# Neural-network predictions for known or invented materials

When the (010) surface of Fe3CuAl2 in Amm2 is calculated with ML-r2SCAN meta-GGA, the work function is 4.61 eV.